ML estimates for materials that may not exist

Compound  Space group  Method  Frequency of the uppermost LO branch as q → 0 [cm^-1]
Cr$_2$RaSe$_4$  No. 10  ML-r2SCAN  287
KGeIO$_6$  No. 149  ML-r2SCAN  747
Zn$_2$SiSe$_4$  No. 70  ML-r2SCAN  443
BiMnSe2I  Pnma  ML-r2SCAN+rVV10  214
Si$_3$P$_4$  No. 176  ML-r2SCAN  540
CaB$_5$O$_7$F$_3$  No. 36  ML-r2SCAN  1505
Na6Mo2WO9  R-3  ML-r2SCAN  711
BeCu$_2$GeS$_4$  No. 82  ML-r2SCAN  551
SrScO$_4$B  No. 62  ML-r2SCAN  1397
MoMn$_2$PbBa$_4$O$_{12}$  No. 160  ML-r2SCAN+U  804
ordered Mg$_{0.25}$Zn$_{0.5}$Cd$_{0.25}$Te  No. 121  ML-r2SCAN  278
Sn$_5$Rb$_6$Br$_6$Cl$_{10}$  No. 12  ML-r2SCAN+rVV10  249
RaSc$_2$V$_4$O$_{14}$  No. 2  ML-r2SCAN  1020
Ca2MnSn2O8  C2/m  ML-r2SCAN+U  681
Tc$_2$Cu$_5$Te$_6$H$_6$O$_{26}$  No. 2  ML-r2SCAN+rVV10  3364
Ba$_2$OAtF  No. 12  ML-r2SCAN+rVV10  421